Estimates for ideal, clean interfaces

Within estimated r²SCAN+rVV10, the interface between lanthanum (001) and potassium magnesium fluoride (110) (cubic perovskite type) (remark: this method failed a lab check: a work of adhesion's change between two substrates) is found to have a W$_{sep}$ of 0.68 J/m2.